Estimates, from a fitted model

# ML-estimated elastic stiffness constant C11 [GPa]; ML-estimated shear modulus [GPa]
Mg₅O₉Pb₂ = 219 70
PbMg₀.₁₇Nb₀.₈₃O₃ = 153 44.7
hexagonal Ca₀.₇₅Nd₀.₂₅ (P6₃/mmc) = 31.4 10.1
AlCa₉N₇ = 142 37.2
GdAlSe3 = 78 24.5
Cr₂Na₄O₂₀V₃Yb₃ = 121 31.4
Si₀.₄Pb₀.₆ = 69 19.4
PtCO3 = 139 31.1
ZrBr3.07I0.03 = 31.0 8.8
HfSe₀.₉₇S₀.₀₃O = 205 53
Ta2Al0.9062Ga0.0788 = 317 98
Ti₁.₁Ni₀.₉ = 225 60
Hf₀.₅₆Zr₀.₄₄ = 162 45.1
Ga₂RuTl₂ = 127 35.9
TaZn = 278 93
LaOPSr = 126 37.5